Surrogate-model predictions

ML-predicted HSE06 run on diamond (carbon), complex of Cr at an interstitial site and substitutional P finished: binding energy of the complex (positive = bound) for (P_C–Cr_i)²⁺ formed from P_C⁺ + Cr_i⁺ = -0.85 eV
ML-estimated HSE06 run on monoclinic hafnium dioxide [P21/c], complex of Na at an interstitial site and Te incorporated on the O sublattice finished: binding energy of the complex (positive = bound) for (Te_O–Na_i)³⁺ formed from Te_O²⁺ + Na_i⁺ = -0.06 eV
estimated HSE06 run on zinc-blende GaAs [F-43m], Be on Ga's site next to interstitial Fe finished: binding energy of the complex (positive = bound) for (Be_Ga–Fe_i)⁻ formed from Be_Ga⁻ + Fe_i⁰ = 0.15 eV
ML-estimated HSE06 run on elemental silicon (Si), complex of substitutional Sb and substitutional K finished: binding energy of the complex (positive = bound) for (K_Si–Sb_Si)⁺ formed from K_Si⁰ + Sb_Si⁺ = 0.59 eV
ML-estimated HSE06 run on 4H-carborundum, complex of N at an interstitial site and Ag incorporated on the C sublattice finished: binding energy of the complex (positive = bound) for (Ag_C–N_i)⁻ formed from Ag_C⁻ + N_i⁰ = 1.53 eV
ML-predicted HSE06 run on hexagonal lanthanum(III) oxide [P-3m1], complex of Li at an interstitial site and Cl at an interstitial site finished: binding energy of the complex (positive = bound) for (Cl_i–Li_i)³⁺ formed from Cl_i²⁺ + Li_i⁺ = -0.02 eV
ML-predicted HSE06 run on fluorite calcium difluoride, complex of Si incorporated on the F sublattice and Re incorporated on the Ca sublattice finished: binding energy of the complex (positive = bound) for (Re_Ca–Si_F)²⁺ formed from Re_Ca⁺ + Si_F⁺ = 2.48 eV
ML-estimated HSE06 run on germanium (Ge), complex of substitutional Si and substitutional In finished: binding energy of the complex (positive = bound) for (In_Ge–Si_Ge)⁻ formed from In_Ge⁻ + Si_Ge⁰ = 0 eV
ML-estimated HSE06 run on monoclinic ZrO2 [P21/c], Ba on Zr's site next to Y on Zr's site finished: binding energy of the complex (positive = bound) for neutral defects = 0.66 eV
ML-estimated HSE06 run on rutile germanium oxide [P42/mnm], complex of Zr incorporated on the Ge sublattice and an O-on-Ge antisite defect finished: binding energy of the complex (positive = bound) for neutral defects = 0.84 eV
ML-predicted HSE06 run on Si2N2O [Cmc21], P on Si's site next to interstitial Na finished: binding energy of the complex (positive = bound) for (P_Si–Na_i)²⁺ formed from P_Si⁺ + Na_i⁺ = -0.77 eV
ML-estimated HSE06 run on aluminium nitride (AlN), complex of Mn at an interstitial site and a N-site vacancy finished: binding energy of the complex (positive = bound) for (V_N–Mn_i)²⁺ formed from V_N⁺ + Mn_i⁺ = 0.89 eV
ML-estimated HSE06 run on bromellite (beryllium monoxide), complex of vanadium at an interstitial site and Si incorporated on the Be sublattice finished: binding energy of the complex (positive = bound) for EF at the VBM = -3.34 eV
surrogate HSE06 run on hafnium(IV) silicate (HfSiO4) [I41/amd], complex of Co at an interstitial site and Te incorporated on the O sublattice finished: binding energy of the complex (positive = bound) for (Te_O–Co_i)²⁺ formed from Te_O⁰ + Co_i²⁺ = 0.59 eV
estimated HSE06 run on rutile tin(IV) oxide [P42/mnm], complex of Ca incorporated on the Sn sublattice and Al incorporated on the Sn sublattice finished: binding energy of the complex (positive = bound) for (Al_Sn–Ca_Sn)⁺ formed from Al_Sn⁰ + Ca_Sn⁺ = 1.28 eV
ML-predicted HSE06 run on 2H-WS2 [P63/mmc], Ga on W's site next to Zr on W's site finished: binding energy of the complex (positive = bound) for neutral defects = 0.36 eV
ML-HSE06 run on zinc monoxide (ZnO), complex of Sn incorporated on the Zn sublattice and Fe incorporated on the Zn sublattice finished: binding energy of the complex (positive = bound) for (Fe_Zn–Sn_Zn)²⁺ formed from Fe_Zn⁰ + Sn_Zn²⁺ = 0.16 eV
ML-HSE06 run on zinc telluride (ZnTe), complex of a Zn-site vacancy and Mn incorporated on the Zn sublattice finished: binding energy of the complex (positive = bound) for (Mn_Zn–V_Zn)⁰ formed from Mn_Zn⁰ + V_Zn⁰ = 0.38 eV
estimated HSE06 run on β-trisilicon tetranitride, complex of Zn incorporated on the Si sublattice and P incorporated on the Si sublattice finished: binding energy of the complex (positive = bound) for (P_Si–Zn_Si)⁻ formed from P_Si⁺ + Zn_Si²⁻ = 1.48 eV
ML-estimated HSE06 run on quartz (silicon(IV) oxide) [P3221], complex of H at an interstitial site and Ba incorporated on the Si sublattice finished: binding energy of the complex (positive = bound) for EF at midgap = 3.94 eV
surrogate HSE06 run on cubic indium sesquioxide, complex of Ga incorporated on the In sublattice and Ca incorporated on the In sublattice finished: binding energy of the complex (positive = bound) for (Ca_In–Ga_In)⁺ formed from Ca_In⁺ + Ga_In⁰ = 0.43 eV
surrogate HSE06 run on rhombohedral lanthanum aluminum oxide, complex of Sc incorporated on the Al sublattice and C incorporated on the Al sublattice finished: binding energy of the complex (positive = bound) for neutral defects = 0.23 eV
ML-HSE06 run on gallium mononitride (GaN), complex of Si incorporated on the Ga sublattice and Ag incorporated on the Ga sublattice finished: binding energy of the complex (positive = bound) for (Ag_Ga–Si_Ga)⁰ formed from Ag_Ga⁻ + Si_Ga⁺ = 0.75 eV
surrogate HSE06 run on α-aluminium oxide, complex of Cu at an interstitial site and Fe incorporated on the Al sublattice finished: binding energy of the complex (positive = bound) for (Fe_Al–Cu_i)³⁻ formed from Fe_Al²⁻ + Cu_i⁻ = 0.65 eV